Estimated by a model fitted to DFT

When a complex of vanadium replacing Si and F in an interstitial position in beta-silicon carbide is calculated with ML-predicted HSE06, the binding energy (positive if they attract) (vanadium_Si(+1) + F_i(-1) → vanadium_Si–F_i(0)) is 1.13 eV.